Estimates, from a fitted model

Columns: ML-estimated band gap [eV]; ML-estimated shear modulus [GPa]; ML-estimated melting point [kelvin]
MnCrSb0.05As0.95O6, 1.70, 100, 1413
HgLiRbS2, 2.23, 16, 1005
Ba2Sb1.7Bi0.3Se5, 1.12, 19, 1155
Er4Si2Se3O7, 3.04, 57, 1878
AuBr6Rb3, 1.62, 5.6, 671
Sc2O2.85N0.15, 5.11, 90, 2425
BrO4Tl, 4.06, 12, 598
Ag2Sc2Se2Te4W, 0.48, 22, 1296
Cs0.98Rb0.02ICl2, 2.79, 5.0, 537
Bi2O2S3Sr2, 1.75, 24, 1323
Si0.02Te0.98Pb0.99S0.01, 0.33, 23, 1155
Bi0.69Sb1.31S3, 1.42, 18, 891
cesium selenide, 3.26, 5.8, 919
ZnS0.04Se0.96, 2.66, 29, 1713
Al1.01Cu1.48Se1.52, 2.25, 29, 1298
Rb2Pt0.06Pd0.94C2, 2.61, 14, 1077
CeK2O8V2 (P2_1/c, No. 14), 2.09, 23, 1276
Ca2Sb2S3O2, 2.20, 21, 1197
Zr0.8Lu0.2IrSb, 1.33, 72, 2112
Na0.08Tl3.92SnTe3, 0.28, 15, 838
Eu0.01Sc0.99PO4, 7.06, 80, 1842
Y0.8Nd0.2CrO4, 1.38, 50, 1809
B3Mg2NaO7, 6.04, 49, 1368
CdIn2S5Sn, 1.77, 23, 1111
Br6CLiPr3, 1.62, 14, 1073
MoS0.11Se1.89, 1.53, 34, 1478
InP0.98Bi0.02, 1.25, 33, 1244
BFe2O12Ta3, 2.57, 76, 1667
Na2AgSbS3, 2.13, 11, 792
ordered SmI0.5Cl0.5O, 4.60, 26, 1673
Al5S6, 2.47, 36, 1258
Ge0.95Sn0.05Se, 1.12, 18, 821